Machine-learning estimates, not calculations

Crystal, Space group, System, Method, Remark, Result
o-HfO2, Pca21, vacancy–Li defect pair (Va_Hf–Li_i), ML-predicted HSE06, shallow levels aren't counted, transition level below conduction band (-1/-3) 4.37 eV
zirconium nitride ZrN, Fm-3m, "N-vacancy-assisted migration of N-site Zn, rock-salt", ML-estimated r²SCAN, -, migration barrier 3.81 eV
zinc telluride ZnTe, F-43m, "Zn-vacancy-assisted migration of Zn-site Be, zinc-blende, q = -2", estimated HSE06, -, migration barrier 1.48 eV
4H-CSi, -, Mg–Sb defect pair (Mg_Si–Sb_C), ML-estimated HSE06, shallow levels aren't counted, transition level above valence band (+1/0) 0.84 eV
wurtzite GaN, P63mc, vacancy of N next to interstitial Mn, ML-HSE06, -, binding energy (positive if they attract) (v_N(+1) + Mn_i(0) → v_N–Mn_i(+1)) 1.52 eV
CuAu-I ordered InGaAs2, P-4m2, "Zr on Ga's site next to a vacancy of As, an ordered alloy", ML-predicted HSE06, shallow levels aren't counted, transition level above valence band (+2/+1) 0.4 eV
HfO4Si, I41/amd, C–N defect pair (C_Hf–N_i), estimated HSE06, shallow levels aren't counted, transition level above valence band (+1/-1) 3.06 eV
rutile (O2Ti), -, Cl–F defect pair (Cl_O–F_O), surrogate HSE06, -, binding energy (positive if they attract) (between neutral defects) 0.01 eV
theta-Al2O3, C2/m, Cd–W defect pair (Cd_Al–W_Al), ML-HSE06, shallow levels aren't counted, transition level above valence band (0/-1) 4.96 eV
O4SiZr, I41/amd, "diffusion of interstitial Ta, zircon-type, q = +1", estimated HSE06, -, migration barrier 0.66 eV
alpha-quartz SiO2, P3221, Lu on Si's site next to interstitial K, ML-predicted HSE06, -, binding energy (positive if they attract) (between neutral defects) 7.01 eV
diamond cubic Si, Fd-3m, La–Fe defect pair (La_Si–Fe_i), ML-HSE06, -, binding energy (positive if they attract) (La_Si(+1) + Fe_i(+1) → La_Si–Fe_i(+2)) 0.55 eV
zinc-blende SeZn, -, Ga–vacancy defect pair (Ga_Zn–Va_Zn), ML-predicted HSE06, -, binding energy (positive if they attract) (Ga_Zn(+1) + v_Zn(-1) → Ga_Zn–v_Zn(0)) 0.58 eV
zinc-blende AsGa, -, C–Mn defect pair (C_As–Mn_i), ML-predicted HSE06, shallow levels aren't counted, transition level above valence band (+1/0) 0.67 eV
2H-WSe2, P63/mmc, Cl on Se's site next to interstitial Be, estimated HSE06, -, binding energy (positive if they attract) (Cl_Se(+1) + Be_i(+2) → Cl_Se–Be_i(+3)) -0.8 eV
baddeleyite (O2Zr), -, Cl–Fe defect pair (Cl_O–Fe_i), ML-HSE06, -, binding energy (positive if they attract) (Fermi level at mid-gap) -0.06 eV